compound & space group & case & theory & directionally averaged tensile surface stress [N/m] \\
\hline
Ca$_{2}$Ir$_{2}$Al (011) & Immm & - & ML-r²SCAN & 1.48 \\
ScRhAu (100) & Cmcm & - & ML-r²SCAN & 1.39 \\
Ca$_{2}$LaMoO$_{6}$ (31$\bar{1}$) & C2/m & - & ML-r2SCAN+U & 0.76 \\
Ta2As & P4/nmm & (100) surface & ML-r²SCAN & 1.56 \\
V$_{3}$PdO$_{4}$F$_{8}$ (10$\bar{1}$0) & P$\bar{6}$m2 & - & ML-r²SCAN & 0.19 \\
Zr$_{5}$TiIn$_{6}$ (103) & Immm & - & ML-r²SCAN & 1.58 \\
MgSi$_{2}$ (10$\bar{1}$1) & P6/mmm & - & ML-r²SCAN & 1.05 \\
Y$_{2}$Te$_{2}$S (001) & Pmmn & - & ML-r²SCAN & 0.54 \\
Sc$_{3}$As (101) & P4$_{2}$/n & - & ML-r²SCAN & 0.82 \\
MgPd$_{2}$Si$_{2}$ (103) & I4/mmm & - & ML-r²SCAN & 0.75 \\
NbCrP & Pnma & (001) surface & ML-r²SCAN & 1.54 \\
Cs2Ir(OH)6 & R-3 & (01-15) surface & ML-r2SCAN+rVV10 & 0.24 \\
NiIn$_{2}$O$_{4}$ (210) & Fd$\bar{3}$m & - & ML-r²SCAN & 0.41 \\
Y$_{4}$Bi$_{3}$ (100) & I$\bar{4}$3d & - & ML-r2SCAN+rVV10 & 0.60 \\
Cs$_{3}$Nb$_{2}$Cl$_{9}$ (10$\bar{1}$1) & P6$_{3}$/mmc & - & ML-r2SCAN+rVV10 & 0.03 \\
Zr$_{5}$MgC$_{5}$ (010) & C2/m & - & ML-r²SCAN & 1.88 \\
NaIn & Fd-3m & (110) surface & ML-r²SCAN & 0.70 \\
ZnLaAlO4(110) surface & Cmcm, No. 63 & - & ML-r²SCAN & -0.79 \\
Y2CuZn2 & C2/m & (010) surface & ML-r²SCAN & 0.64 \\
Y$_{4}$Be$_{3}$Fe$_{2}$Si$_{9}$ (11$\bar{2}$0) & P$\bar{6}$ & - & ML-r²SCAN & 1.11 \\
Ac$_{3}$Lu$_{3}$Co$_{2}$Ge$_{13}$ (100) & C2/m & - & ML-r²SCAN & 1.20 \\
V$_{3}$AuC$_{2}$ (10$\bar{1}$7) & R$\bar{3}$m & - & ML-r²SCAN & 2.22 \\
CaYAgHgO$_{4}$ (111) & P2/m & - & ML-r²SCAN & 0.19 \\
CsKAgBr3 & P21/m & (001) surface & ML-r2SCAN+rVV10 & 0.04 \\